{"compound": "Ba3 Bi2 Se6", "space_group": "No. 12", "method": "ML-r2SCAN+rVV10", "predicted least direct gap [eV]": 1.21}
{"compound": "As2 Ca1 Pt2 Zr1", "space_group": "No. 194", "method": "ML-r²SCAN", "interband ε2 (2 eV)": 11.6}